Machine-learning estimates, not calculations

We ran surrogate HSE06 on the F–H complex (Fᵢ–Hᵢ) in cubic diamond (carbon) (remark: shallow levels aren't counted) and found that its trap level E_t − E_v (-/0) is 3.65 eV.

We ran ML-predicted HSE06 on the Cu–H complex (Cuᵢ–Hᵢ) in rhombohedral perovskite lanthanum aluminate and found that its E_b (positive if bound) for E_F at the CBM is 0.35 eV.

When La on Al's site next to interstitial K in α-Al2O3 (R-3c) is calculated with estimated HSE06, the E_b (positive if bound) for neutral pair from neutral constituents is 0.44 eV.

When vanadium migration by the interstitial mechanism in AlN (P63mc) (wurtzite, charge 0) is calculated with ML-HSE06, the migration barrier is 2.04 eV.